# Neural-network predictions for real and hypothetical materials (not first-principles results)

[ML-DD-RSH-CAM] ordered Al0.125Ga0.875N (space group Cm), arsenic substitutional on gallium (remark: further charges may be stable): (0/+) defect level above the top of the valence band = 2.87 eV
[ML-r2SCAN with HSE06 band edges] AlNiBa2N3 (space group C2/m), barium-on-aluminum antisite defect (remark: further charges may be stable): (0/+) defect level above the top of the valence band = 0.80 eV
[ML-r2SCAN with HSE06 band edges] NbAg2O3 (space group C2/m), niobium self-interstitial (remark: further charges may be stable): (0/+) defect level above the top of the valence band = 1.00 eV
[ML-r2SCAN with HSE06 band edges] SrAl2O4 (space group P21), Mg on Al's site (remark: further charges may be stable): (0/+) defect level above the top of the valence band = 0.71 eV